ML-DFT (r2SCAN) predicts that the (001) facet of Ag8 Co2 Ir8 Na4 O27 Te1 (P2/m, no. 10) has a work function of 4.0 eV.

ML-r2SCAN+rVV10 predicts that amorphous Ge8Sb28Se64 (remark: a learned potential made the glass) has a density of 4.9 g/cm³.

ML-DFT (r2SCAN) gives HfAs2O7 (P2/m) a predicted band gap of 4.6 eV.

ML-DFT (r2SCAN) gives amorphous 62.2MgO·34.2SiO2·3.6Sc2O3 (remark: a learned potential made the glass) a formation energy of -3.0 eV/atom.

ML-DFT (r2SCAN) predicts that a dilute Ir solute in Ti (P6_3/mmc, no. 194) has a heat of solution from its element of -1.4 eV.

ML-r2SCAN and r2SCAN+rVV10 gives YMg9Mn3AgTe14 (P1) a static dielectric constant of 8.

ML-hybrid DFT (HSE06) gives the (100) facet of Nd1 Rb1 S2 (P-1, no. 2) (from the bulk band edges) (remark: 4f levels left out) an ionization energy of 5.0 eV.

ML-GW (G0W0@HSE06) predicts that CoZr3S6 (Pc) has a predicted band gap of 0.5 eV.